Estimates for ideal, clean interfaces

Calculations on orthorhombic Ba2ZnAs2(010) with a tetragonal AlGaAs2(100) [zincblende (110)] overlayer with ML-estimated r²SCAN+rVV10 yield a work of separation of 0.6 J/m^2. With ML-estimated r²SCAN+rVV10, we obtain for F-43m GaSb(111)A on R-3m Ca2PI(0001) a work of separation of 0.5 J/m^2. Calculations on orthorhombic YGe3(010) with an orthorhombic titanium digermanide (111) overlayer with ML-estimated r²SCAN+rVV10 yield a work of separation of 2.3 J/m^2. With ML-estimated r²SCAN+rVV10, we obtain for the rhenium trioxide (110)/silver(111) interface (remark: this method has passed no lab check, and failed one on pairs that react) a work of separation of 0.7 J/m^2. Calculations on P-62m Pd2Si(11-21) on Pnma Co2Si(001) with ML-estimated r²SCAN+rVV10 yield a work of separation of 3.4 J/m^2. Calculations on orthorhombic Ir2Si(010) with a tetragonal Nb5Te4(100) overlayer with ML-estimated r²SCAN+rVV10 yield a work of separation of 1.3 J/m^2. With ML-estimated r²SCAN+rVV10, we obtain for orthorhombic strontium pyrotantalate (010) with a tetragonal CoPt(001) overlayer (remark: this method failed a lab check: work of separation) a work of separation of 1.1 J/m^2. Calculations on Fm-3m BaF2(110) on Pnma ThSe2(101) with ML-estimated r²SCAN+rVV10 yield a work of separation of 0.8 J/m^2.